Approximate values from a learned model:

- non-crystalline Zr₂₃Ta₇.₆Mg₂.₃O₆₇.₂: ML-r²SCAN+rVV10 (remark: a learned potential made the glass) Young's modulus 129 GPa
- a-Hf₀.₇Nb₀.₃O₂.₁₅/GaN interface: ML-r²SCAN with hybrid band edges (remark: a learned potential made the glass; this method failed a lab check) conduction band discontinuity ΔE_c (positive if higher in Hf₀.₇Nb₀.₃O₂.₁₅) 1.22 eV